Ta14.7Sc11.1Hf6.9O67.3 glass
functional: ML-r²SCAN+rVV10
remark: a learned potential made the glass
density ρ: 7.19 g/cc